Machine-learning estimates for known or invented materials.

Calculations on the aluminum(100)/monolayer WSSe (S side down) junction with ML-r²SCAN+rVV10 yield a unrelaxed work of separation of 0.4 J/m². With an ML model of the study of adsorption in HSE06 (starting from r²SCAN's structures), we obtain for a GaPtSi$_{2}$(100) slab [C2/m] an adsorption energy of F by HSE06 of -1.1 eV. Calculations on the interface between palladium monosilicide and F-terminated diamond(111) with ML-r2SCAN meta-GGA yield an interface energy of -4.3 J/m². With ML-HSE06 hybrid DFT, we obtain for La$_{3}$NS$_{5}$Th [P$\bar{3}$m1] an energy of formation of -2.3 eV/atom. Calculations on Si0.21875Ge0.65625Sn0.125/Al0.75Ga0.25As0.9375Sb0.0625 on Si0.25Ge0.75(001) with ML-HSE06 + spin-orbit coupling (remark: this method failed a lab check) yield an electron barrier from the first layer into the second of 0.1 eV. Calculations on CoFe$_{2}$Te$_{3}$ [Pmmn] with ML-r2SCAN meta-GGA yield a mean electron mass of 3 m_e. Calculations on a calcium(111) coating on tantalum pentoxide (100) with ML-r²SCAN+rVV10 (remark: this method failed a lab check) yield a work of separation of 2.0 J/m². With ML-r2SCAN meta-GGA, we obtain for the C–N exchange defect in C$_{3}$Ga$_{6}$N$_{2}$ [R$\bar{3}$m] (charge: 0) an energy to exchange two nearby atoms of -0.6 eV.